Surrogate-model predictions

AuSn(10-10) (P6_3/mmc) on SiTe2(0001) (P-3m1) / ML-predicted r²SCAN+rVV10 / interfacial work of separation: 0.63 J m-2
Ag(100) (Fm-3m) on Cr(110) (Im-3m) / ML-predicted r²SCAN+rVV10 / interfacial work of separation: 2.97 J m-2